Ga₄Ca₂Sb₃O₂ in I4/mmm, tetragonal / ML-r²SCAN / universal anisotropy index: 1.24
NiMn₂₈ in I4̄3m, cubic / ML-r²SCAN / largest atomic moment: 3.9 μB
NaY2PaS6 in R3 / ML-r²SCAN+rVV10 shifted to the HSE06 gap / efficiency of an ideal solar cell 0.5 μm thick by direct absorption: 2.2 %
Rh₄PtRu₃Sn₄Cu₃Ti in P1, triclinic / ML-r²SCAN / reflectance (550 nm): 55.1 %
cubic ScN(100)/trigonal SrMg₂As₂(0001) / ML-r²SCAN+rVV10 with HSE06 band edges / conduction offset (film less substrate): -1.29 eV
BiNiY in F4̄3m, cubic, T/K = 300 / ML-r²SCAN / tunnelling percent of conductivity: 0.6
Mg13Se7S6 in R-3m / ML-r²SCAN / volume: 19.3 Å³/atom
GaMg₁₄Si in Amm2, orthorhombic / ML-r²SCAN / reflectance (633 nm): 86.7 %
MnTl₃K₃Cl₈ in R3̄m, rhombohedral / ML-r²SCAN+U+rVV10 shifted to the HSE06 gap / refractive index at 589 nm (along c): 1.80
BeMg₄S₅ in I4̄m2, tetragonal, missing S atom (VS), at the allowed chemical potentials that minimize its formation energy / ML-r²SCAN with HSE06 band edges (remark: further charges may be stable) / formation energy with Fermi level at valence band top (charge +1): -0.53 eV
AlHg₂AgTe₄ in I4̄2m, tetragonal / ML-r²SCAN+rVV10 and r²SCAN / electron polaron binding: 3 meV
Am₁₄Ca₇BaN₂₅ in Pmmm, orthorhombic / ML-r²SCAN / volume: 14.9 Å³/atom